compound, functional, remark, density [g/cm³]
a-Y₃₈.₂₃Ba₁.₂₁Al₀.₈O₅₉.₇₆, ML-r2SCAN+rVV10, a learned potential made the glass, 5.06
a-Ga₃₁.₆Zn₁₀.₅O₅₇.₉, ML-r2SCAN+rVV10, a learned potential made the glass, 5.25
amorphous Fe90B7Si3, ML-DFT-r2SCAN, a learned potential made the glass, 7.44
a-Sn₂₁.₆Al₁₂.₉Sr₁.₄O₆₄, ML-r2SCAN+rVV10, a learned potential made the glass, 5.56
amorphous Ge45Si12Se43, ML-r2SCAN+rVV10, a learned potential made the glass, 4.47
"amorphous arsenic-tellurium-selenium (14 at.% As, 18 at.% Te and 68 at.% Se)", ML-r2SCAN+rVV10, a learned potential made the glass, 4.63
a-Al₂₀.₆Ge₁₆.₂O₆₃.₂, ML-r2SCAN+rVV10, a learned potential made the glass, 3.82
"nickel-tungsten-silicon amorphous alloy (44 at.% Ni, 21 at.% W and 35 at.% Si)", ML-DFT-r2SCAN, a learned potential made the glass, 10.03
a-Ge₂₁.₂Si₁₅.₃O₄₄.₄N₁₉, ML-r2SCAN+rVV10, a learned potential made the glass, 3.57
"calcium-aluminum-boron amorphous alloy (75 at.% Ca, 16 at.% Al and 9 at.% B)", ML-DFT-r2SCAN, a learned potential made the glass, 2.05
a-In₂₉.₁Ba₁₃.₇O₅₇.₃, ML-r2SCAN+rVV10, a learned potential made the glass, 6.26
amorphous In78Si13Mg9 oxide, ML-r2SCAN+rVV10, a learned potential made the glass, 6.09
a-Al₃₃.₃B₄.₈Si₁.₆O₆₀.₃, ML-r2SCAN+rVV10, a learned potential made the glass, 3.02
amorphous Fe69P15Co10Si6, ML-DFT-r2SCAN, a learned potential made the glass, 7.19
amorphous Al49Si28B23 oxynitride with 50% N, ML-r2SCAN+rVV10, a learned potential made the glass, 2.82
a-Si₁₆.₉Al₁₆.₂Ti₂.₉O₆₄, ML-r2SCAN+rVV10, a learned potential made the glass, 2.68
"amorphous germanium-phosphorus-tellurium-selenium (25 at.% Ge, 6 at.% P, 18 at.% Te and 51 at.% Se)", ML-r2SCAN+rVV10, a learned potential made the glass, 4.40
a-Pb₃₁.₅Ba₇.₄Zr₇.₄O₅₃.₇, ML-r2SCAN+rVV10, a learned potential made the glass, 7.18
"amorphous cobalt-tin-indium-tellurium (11 at.% Co, 9 at.% Sn, 8 at.% In and 72 at.% Te)", ML-r2SCAN+rVV10, a learned potential made the glass, 5.90
non-crystalline Si0.51La0.37Mg0.12Ox, ML-r2SCAN+rVV10, a learned potential made the glass, 4.24
a-Mg₃₅.₁Si₉.₉O₅₅, ML-r2SCAN+rVV10, a learned potential made the glass, 2.92
amorphous Si74B26 oxynitride with 14% N, ML-r2SCAN+rVV10, a learned potential made the glass, 2.20
"iron-molybdenum-boron amorphous alloy (75 at.% Fe, 5 at.% Mo and 20 at.% B)", ML-DFT-r2SCAN, a learned potential made the glass, 7.54
a-Hf₂₈.₂P₈.₉O₃₁.₅N₃₁.₅, ML-r2SCAN+rVV10, a learned potential made the glass, 8.39
amorphous Ge28S60Se12, ML-r2SCAN+rVV10, a learned potential made the glass, 2.81
a-Sc₁₇.₈Hf₁₀.₅Zr₈O₆₃.₇, ML-r2SCAN+rVV10, a learned potential made the glass, 6.05
a-Si₂₅.₉B₁₅.₉O₂₃.₃N₃₄.₉, ML-r2SCAN+rVV10, a learned potential made the glass, 2.49
amorphous Zn51Cr33Ge16 oxide, ML-r2SCAN+rVV10, a learned potential made the glass, 4.99
amorphous Sb45Sn47Te8, ML-r2SCAN+rVV10, a learned potential made the glass, 6.16
"cobalt-iron-boron-phosphorus amorphous alloy (55 at.% Co, 15 at.% Fe, 14 at.% B and 16 at.% P)", ML-DFT-r2SCAN, a learned potential made the glass, 7.64
"amorphous silver-silicon-antimony-selenium (6 at.% Ag, 18 at.% Si, 14 at.% Sb and 62 at.% Se)", ML-r2SCAN+rVV10, a learned potential made the glass, 4.35
a-Sr₂₆.₂Mg₁₀.₆P₇.₅O₅₅.₇, ML-r2SCAN+rVV10, a learned potential made the glass, 4.04